ZnSSe (Se content 93.75%)/AlP interface, pseudomorphic on GaAs(110) by ML-HSE06 + SOC (remark: this method failed a lab check) => valence band offset of ZnS$_{0.0625}$Se$_{0.9375}$ with respect to AlP -0.2 eV
GaAsSb (Sb content 50%)/AlP interface, pseudomorphic on GaP(001) by ML-HSE06 + SOC (remark: this method failed a lab check) => valence band offset of GaAs$_{0.5}$Sb$_{0.5}$ with respect to AlP 2.0 eV
AlGaN (Al content 31.25%)/InAlN (In content 6.25%) interface, pseudomorphic on GaN(10$\bar{1}$0) by ML-HSE06 + SOC (remark: this method failed a lab check) => valence band offset of Al$_{0.3125}$Ga$_{0.6875}$N with respect to In$_{0.0625}$Al$_{0.9375}$N 0.4 eV
In0.3125Ga0.6875As0.4375P0.5625/AlAs0.5625P0.4375 on GaAs(001) by ML-HSE06 + SOC (remark: this method failed a lab check) => valence band offset of In$_{0.3125}$Ga$_{0.6875}$As$_{0.4375}$P$_{0.5625}$ with respect to AlAs$_{0.5625}$P$_{0.4375}$ 0.5 eV